Surrogate-model predictions

[ML-estimated HSE06] monoclinic HfO2 (space group P21/c), Fe on Hf's site next to Ta on Hf's site: charge-neutral pair binding energy = 3.74 eV